{"formula": "MgSbO3", "sg": "P-1", "case": "evaluated at temperature T = 300 K", "xc": "ML-r2SCAN+U", "volumetric heat capacity at constant volume [MJ/(m³ K)]": 2.62}
{"formula": "CuLaSe2", "sg": "Pnma", "case": "evaluated at temperature T = 300 K", "xc": "ML-r2SCAN+rVV10", "volumetric heat capacity at constant volume [MJ/(m³ K)]": 1.62}
{"formula": "SnYCuS3", "sg": "Pnma", "case": "evaluated at temperature T = 300 K", "xc": "ML-r2SCAN meta-GGA", "volumetric heat capacity at constant volume [MJ/(m³ K)]": 1.79}
{"formula": "AcAlTeO6", "sg": "P-31c", "case": "evaluated at temperature T = 300 K", "xc": "ML-r2SCAN meta-GGA", "volumetric heat capacity at constant volume [MJ/(m³ K)]": 2.18}
{"formula": "Sr2Mn(BO3)2", "sg": "C2/m", "case": "evaluated at temperature T = 300 K", "xc": "ML-r2SCAN+U", "volumetric heat capacity at constant volume [MJ/(m³ K)]": 2.46}
{"formula": "ErTeI", "sg": "Pmmn", "case": "at 300 K", "xc": "ML-r2SCAN+rVV10", "volumetric heat capacity at constant volume [MJ/(m³ K)]": 1.08}
{"formula": "LiGaW2O8", "sg": "P2/c", "case": "evaluated at temperature T = 300 K", "xc": "ML-r2SCAN meta-GGA", "volumetric heat capacity at constant volume [MJ/(m³ K)]": 2.81}
{"formula": "Cs3U4O4(PO4)3", "sg": "P1", "case": "evaluated at temperature T = 300 K", "xc": "ML-r2SCAN+U", "volumetric heat capacity at constant volume [MJ/(m³ K)]": 1.65}